Machine-learning estimates, not calculations

{"formula": "silicon", "case": "Zr in interstitial configuration [0]", "xc": "ML-r2SCAN", "migration energy [eV]": 2.19}
{"formula": "GaN", "sg": "P63mc", "case": "Fe atom at an interstitial site with charge 0, wurtzite", "xc": "ML-predicted r2SCAN", "energy barrier for diffusion (excluding formation) [eV]": 0.98}
{"formula": "monoclinic HfO2", "case": "vacant Hf site beside La substituting for Hf", "xc": "surrogate HSE06", "charge-conserving binding energy for La_Hf(-1) + v_Hf(0) → La_Hf–v_Hf(-1) [eV]": 0.97}
{"formula": "2H-WS2", "case": "Ge_W substitutional defect adjacent to the Mn_W substitutional defect", "xc": "surrogate HSE06", "binding energy of the pair in charge state -2 [eV]": -0.03}
{"formula": "Y3Al5O12", "sg": "Ia-3d", "case": "I(O) diffusing via V(O) in charge state -1, garnet", "xc": "ML-r2SCAN", "migration barrier [eV]": 3.92}
{"formula": "zinc-blende GaAs", "sg": "F-43m", "case": "C on As's site next to K on Ga's site", "xc": "estimated HSE06", "binding energy of the -3 complex [eV]": -0.27}
{"formula": "4H-SiC", "case": "manganese interstitial beside sulfur at a carbon site", "xc": "surrogate HSE06", "remark": "shallow levels aren't counted", "(+4/+3) level measured from the valence band maximum [eV]": 0.03}
{"formula": "argutite (GeO2)", "case": "interstitial F in the first coordination shell of Cd at a site normally held by Ge", "xc": "ML-estimated HSE06", "binding energy (positive if they attract) (Cd_Ge(-2) + F_i(-1) → Cd_Ge–F_i(-3)) [eV]": -0.4}
{"formula": "zinc-blende SiGe", "case": "V_Si vacancy paired with a C_i interstitial, an ordered alloy", "xc": "ML-predicted HSE06", "remark": "shallow levels aren't counted", "E(+1/0) − E_VBM [eV]": 0.12}
{"formula": "wurtzite ZnO", "sg": "P63mc", "case": "C_Zn-Cr_i pair", "xc": "ML-estimated HSE06", "association energy for C_Zn(+2) + Cr_i(+3) → C_Zn–Cr_i(+5) [eV]": -0.97}
{"formula": "wurtzite AlN", "case": "single P atom replacing N and a single C atom replacing Al side by side", "xc": "ML-predicted HSE06", "remark": "shallow levels aren't counted", "(+3/+1) level measured from the valence band maximum [eV]": 0.68}
{"formula": "WSe2", "case": "interstitial Re carrying total charge +1, bulk 2H", "xc": "ML-r2SCAN", "activation energy for migration [eV]": 1.49}
{"formula": "sapphire (Al2O3)", "case": "Be_Al-H_i complex", "xc": "ML-estimated HSE06", "remark": "shallow levels aren't counted", "position of the +1/0 level above the VBM [eV]": 0.63}
{"formula": "β-Si3N4", "case": "Ca on Si's site next to P on Si's site", "xc": "ML-predicted HSE06", "remark": "shallow levels aren't counted", "transition level above valence band (0/-1) [eV]": 1.34}
{"formula": "α-quartz SiO2", "case": "first-neighbour pair formed by Sn on the Si sublattice and Li on the Si sublattice", "xc": "ML-estimated HSE06", "binding energy associated with Li_Si(-2) + Sn_Si(0) → Li_Si–Sn_Si(-2) [eV]": 0.55}
{"formula": "rutile TiO2", "sg": "P42/mnm", "case": "1NN complex of substitutional Te on the O site with one Na atom in an interstitial position", "xc": "ML-HSE06", "binding energy (positive if they attract) (between neutral defects) [eV]": 0.07}
{"formula": "diamond-cubic Ge", "sg": "Fd-3m", "case": "Te on Ge's site next to interstitial Cu", "xc": "estimated HSE06", "binding energy (positive if they attract) (between neutral defects) [eV]": 0.01}
{"formula": "rock-salt MgO", "case": "iodine substituting for oxygen paired with a Fe_i interstitial", "xc": "surrogate HSE06", "remark": "shallow levels aren't counted", "transition level above valence band (+3/+2) [eV]": 2.36}
{"formula": "CaF2", "sg": "Fm-3m", "case": "Pt migration by the interstitial mechanism, fluorite-type, charge +2", "xc": "ML-estimated r2SCAN", "activation energy for migration [eV]": 2.12}
{"formula": "HfZrO4", "sg": "Pc", "case": "substitutional K on the Hf site as a nearest neighbour of the Ga_O substitutional defect, an ordered alloy", "xc": "ML-HSE06", "binding energy (positive if they attract) (Ga_O(+5) + K_Hf(-3) → Ga_O–K_Hf(+2)) [eV]": 3.74}
{"formula": "LiTaO3", "sg": "R3c", "case": "Pd interstitial, q = +1, rhombohedral", "xc": "ML-r2SCAN", "kinetic barrier to long-range diffusion [eV]": 1.25}
{"formula": "bulk 2H-MoS2", "case": "Mn on the Mo sublattice with B substituting for Mo as its nearest neighbour", "xc": "ML-HSE06", "binding energy associated with B_Mo(-1) + Mn_Mo(+1) → B_Mo–Mn_Mo(0) [eV]": 0.54}
{"formula": "baddeleyite (ZrO2)", "case": "nearest-neighbor pair of a Nb_Zr substitution and a Nb_Zr substitution", "xc": "ML-predicted HSE06", "energy released by the reaction Nb_Zr(0) + Nb_Zr(0) → Nb_Zr–Nb_Zr(0) [eV]": 0.12}
{"formula": "wurtzite BeO", "case": "P interstitial, q = +3", "xc": "surrogate HSE06", "migration barrier [eV]": 2.31}